# ML estimates for known or invented materials

When monoclinic LaGaSe<sub>2</sub> (No. 8) is calculated with ML-r²SCAN, the shear modulus is 36.6 GPa.
When Y6Ru7Al16 (Fm-3m) is calculated with ML-r²SCAN, the shear modulus is 74 GPa.
When hexagonal La<sub>3</sub>Bi<sub>5</sub>Pd<sub>3</sub> (No. 174) is calculated with ML-GGA-PBEsol, the shear modulus is 25.3 GPa.
We ran ML-r²SCAN on TbYO3 (P63cm) and found that its shear modulus is 68 GPa.
When monoclinic SrCaMnTiO<sub>6</sub> (No. 7) is calculated with ML-r²SCAN, the shear modulus is 112 GPa.
We ran ML-r²SCAN on rhombohedral Au<sub>36</sub>PtSn<sub>23</sub> (No. 146) and found that its shear modulus is 17.4 GPa.
We ran ML-GGA-PBEsol on rhombohedral Ti<sub>15</sub>WO<sub>9</sub>N<sub>16</sub> (No. 146) and found that its shear modulus is 91 GPa.
We ran ML-GGA-PBEsol on tetragonal Zr<sub>4</sub>Ir (No. 114) and found that its shear modulus is 33.0 GPa.
We ran ML-r2SCAN+U+rVV10 on hexagonal AuTiF<sub>6</sub> (No. 194) and found that its shear modulus is 12.4 GPa.
We ran ML-r²SCAN on KNaInAg(BO3)2 (P21/c) and found that its shear modulus is 31.9 GPa.
We ran ML-r²SCAN on tetragonal WPd<sub>6</sub>Ga (No. 81) and found that its shear modulus is 72 GPa.
We ran ML-r²SCAN on tetragonal KAcSnO<sub>4</sub> (No. 107) and found that its shear modulus is 55 GPa.
We ran ML-r²SCAN on tetragonal PtHfIr<sub>2</sub> (No. 123) and found that its shear modulus is 166 GPa.
We ran ML-r2SCAN+rVV10 on orthorhombic Tl<sub>2</sub>SnI<sub>4</sub> (No. 31) and found that its shear modulus is 6.4 GPa.
We ran ML-r2SCAN+rVV10 on trigonal InAl<sub>2</sub>Sb<sub>3</sub> (No. 156) and found that its shear modulus is 28.7 GPa.
We ran ML-r²SCAN on SrY2Hf3Te3 (I4/mmm) and found that its shear modulus is 34.6 GPa.
We ran ML-r2SCAN+U on trigonal SmCuZnO<sub>2</sub> (No. 156) and found that its shear modulus is 32.4 GPa.
We ran ML-r²SCAN on tetragonal Ta<sub>2</sub>Ru<sub>5</sub>AlB<sub>2</sub> (No. 127) and found that its shear modulus is 159 GPa.
We ran ML-r²SCAN on KAuNi (I4/mmm) and found that its shear modulus is 14.7 GPa.
When trigonal Rb<sub>9</sub>Nb<sub>4</sub>Au<sub>3</sub>O<sub>7</sub> (No. 143) is calculated with ML-r²SCAN, the shear modulus is 9.1 GPa.
When trigonal BaLaRh<sub>2</sub>Sb<sub>2</sub> (No. 164) is calculated with ML-r2SCAN+rVV10, the shear modulus is 25.9 GPa.
When Mn5Ga2Si (Cmcm) is calculated with ML-r²SCAN, the shear modulus is 70 GPa.
We ran ML-r²SCAN on triclinic LaRe<sub>9</sub>Ru<sub>3</sub>C<sub>14</sub> (No. 2) and found that its shear modulus is 196 GPa.
We ran ML-r²SCAN on orthorhombic BaLa<sub>5</sub>MnGeN<sub>2</sub> (No. 51) and found that its shear modulus is 28.9 GPa.